- Rb2AgYCl6 [Fm-3m, cubic]: ML-r2SCAN+rVV10 (remark: without LO-TO splitting) top zone-centre optical mode 316 cm-1
- Zn(0001)/MoSi-ended Mo5Si3(110) (W5Si3 type) interface: ML-r2SCAN+rVV10 (remark: this method failed a lab check) ideal work of separation 2.65 J m⁻²
- Ca2InS4 [P-1, triclinic]: ML-r²SCAN mh* 2.72 mₑ
- LiC(112) (Immm)/HfO2(10-1) (P21/c) interface: ML-r2SCAN+rVV10 (remark: this method failed a lab check) ideal work of separation 1.35 J m⁻²
- a-Se0.45As0.24Te0.13Ge0.09Ga0.09: an ML model of a learned potential volumetric mass density 4.56 g/cm3
- K0.5Na0.5SbO3/SrTiO3 on K0.5Na0.5NbO3(001): an ML model of a dielectric-dependent hybrid with spin–orbit coupling (remark: this method failed a lab check) valence band offset (first layer relative to the second layer) -0.88 eV
- Mn5Ge3 on GaAs(001): ML-r²SCAN interfacial energy γ 2.19 J m⁻²
- CuZn2InS4 [I-42m, tetragonal], (001) surface plane, from the bulk band edges: ML-HSE06 ionization potential 5.62 eV
- NiIrSbO6 [P42nm]: ML-r2SCAN+U and HSE06 low-frequency dielectric constant 14.4
- BaPt2 [P6/mmm, hexagonal], paired Pt-on-Ba and Ba-on-Pt antisites, charge: 0: ML-r²SCAN site-exchange energy for two neighboring atoms 6.34 eV
- La2FeAlO6 [C2, monoclinic]: ML-r2SCAN, quasi-harmonic to first order average linear CTE at 300 K (r2SCAN) 9.6 ppm/K
- In2GaP3 [I-4m2, tetragonal]: ML-HSE06 with spin-orbit coupling where it matters, averaged at 300 K, over all directions HSE06 mean hole effective mass mh* 0.49 mₑ